Machine-learning estimates, not calculations

ML-HSE06 predicts that S_int with charge 0 in HfO2 in Pca21 (polar orthorhombic) has a migration energy of 1.05 eV.
surrogate HSE06 gives a nearest-neighbor pair of Hf at an Al site and a Ge_Al substitution in rhombohedral LaAlO3 (remark: shallow levels aren't counted) a (+2/+1) level measured from the valence band maximum of 4.8 eV.
ML-estimated HSE06 gives F at a site normally held by O and a single Mo atom replacing Cu on neighbouring sites in Cu2O in Pn-3m a binding energy for F_O(+1) + Mo_Cu(+1) → F_O–Mo_Cu(+2) of -0.7 eV.
surrogate HSE06 gives C occupying one Si site and Ti at a site normally held by C side by side in 3C-SiC (remark: shallow levels aren't counted) a transition level above valence band (+1/0) of 1.15 eV.
ML-estimated HSE06 gives the nearest-neighbour configuration of one Ga atom in place of a host Si atom and C at an interstitial site in α-quartz SiO2 in P3221 a pair binding energy for a Fermi level at the valence band's top of 1.81 eV.
ML-predicted HSE06 predicts that Ru on interstitial sites in charge state 0 in ZnS in F-43m (zinc-blende) has a diffusion barrier of 1 eV.
surrogate HSE06 predicts that the Ge_Mg-Ge_Mg pair in MgO in Fm-3m has a neutral binding energy of 0.56 eV.
estimated HSE06 gives a nearest-neighbor pair of a vacant Zr site and Ba substituting for Zr in HfZrO4 in Pc (an ordered alloy) a binding energy (positive if they attract) (Ba_Zr(-2) + v_Zr(-4) → Ba_Zr–v_Zr(-6)) of -0.34 eV.
surrogate HSE06 gives a complex of an O atom occupying a N site and Sb on the B site in h-BN a binding energy for E_F pinned at mid-gap of 1.72 eV.
ML-predicted HSE06 gives a vacancy of F next to interstitial Ni in fluorite CaF2 an energy gain upon v_F(-1) + Ni_i(0) → v_F–Ni_i(-1) of 1.08 eV.
estimated HSE06 gives the Cl_i-H_i pair in monoclinic ZrO2 in P21/c a reaction energy gain for Cl_i(-1) + H_i(+1) → Cl_i–H_i(0) of 0.77 eV.
ML-predicted HSE06 gives Al on Ga's site next to Si on As's site in zinc-blende GaAs (remark: shallow levels aren't counted) a 0/-1 transition level relative to the CBM (downward) of 1.34 eV.